Machine-learning estimates, not calculations

At the ML-predicted r2SCAN+rVV10 level, cubic TbHg(100) covered by cubic Fe3O4(100) shows a W_sep of 3.6 J/m2.
At the ML-predicted r2SCAN+rVV10 level, orthorhombic LiC(011) covered by L12 TmIn3(100) (remark: this method failed a lab check: work of separation) shows a W_sep of 0.9 J/m2.